Estimated by a model fitted to DFT

Mg2Ge(110) (Fm-3m)/HfS3(001) (P21/m) interface | surrogate r2SCAN+rVV10 | work of separation 0.72 J/m²
Ni(111) on Ti5Si3(10−10) (Mn5Si3 structure) | surrogate r2SCAN+rVV10 (remark: this method has passed no lab check, and failed one on pairs that react) | work of separation 4.64 J/m²
Pnma SrSnO3(001) on F-43m BAs(110) | surrogate r2SCAN+rVV10 | work of separation 2.11 J/m²
corundum-structured Al2O3(01−12)–Y(0001) interface | surrogate r2SCAN+rVV10 (remark: this method failed a lab check: a work of adhesion's change between two substrates) | work of separation 1.82 J/m²
TmAu(110) (Pm-3m)/LaCuOSe(100) (P4/nmm) interface | surrogate r2SCAN+rVV10 (remark: this method failed a lab check: work of separation) | work of separation 1.66 J/m²
Ta5N6(10-10) (P63/mcm)/AlN(11-20) (P63mc) interface | surrogate r2SCAN+rVV10 (remark: this method failed a lab check: work of separation) | work of separation 3.17 J/m²
I4/mmm Dy2O2Te(102) on P4/nmm SnO(001) | surrogate r2SCAN+rVV10 | work of separation 0.39 J/m²
MnF2(100) (P42/mnm)/KAuO2(010) (Pmmm) interface | surrogate r2SCAN+rVV10 | work of separation 0.25 J/m²
Ag2O3(010) (Fdd2)/CdCN2(01-12) (R-3m) interface | surrogate r2SCAN+rVV10 | work of separation 1.82 J/m²
Ni(100) (Fm-3m)/Cu(111) (Fm-3m) interface | surrogate r2SCAN+rVV10 | work of separation 3.86 J/m²
NbRh3(100) (Pm-3m)/RhSi(110) (P213) interface | surrogate r2SCAN+rVV10 | work of separation 4.11 J/m²
Pm-3m TbHg(111) on P4/mmm FePt(001) | surrogate r2SCAN+rVV10 | work of separation 3.59 J/m²